ML estimates for known or invented materials.

| crystal | symmetry | functional | remark | highest zone-center phonon [cm-1] |
|---|---|---|---|---|
| Cs₂RbCdH₅ | I4/mcm | ML-r2SCAN | without LO-TO splitting | 1451 |
| Sr₃ScGeSb₃S₁₂ | C222₁ | ML-r2SCAN+rVV10 | without LO-TO splitting | 421 |
| LaNi₂Al₂ | Pma2 | ML-r2SCAN | without LO-TO splitting | 343 |
| Sr₂RhGa₃ | P6₃/mmc | ML-r2SCAN | without LO-TO splitting | 212 |
| Ca₃Si₂₆As₁₈P₆ | Pca2₁ | ML-r2SCAN | without LO-TO splitting | 519 |
| Ca₃Mo₂O₉ | C2/c | ML-HSE06 | without LO-TO splitting | 920 |
| AgInHfS₄ | Imma | ML-r2SCAN | without LO-TO splitting | 360 |
| strontium selenide | Fm3̄m | ML-r2SCAN+rVV10 | without LO-TO splitting | 141 |